Estimated by a model fitted to DFT

## anatase TiO2, boron replacing a titanium atom next to a missing oxygen atom
estimated HSE06 results
binding energy of the complex formed via B_Ti(0) + v_O(+2) → B_Ti–v_O(+2): 0.75 eV

## β-Ga2O3, complex of C replacing a Ga atom and S replacing an O atom
ML-estimated HSE06 results
binding energy of the complex formed via C_Ga(+1) + S_O(+4) → C_Ga–S_O(+5): 0.86 eV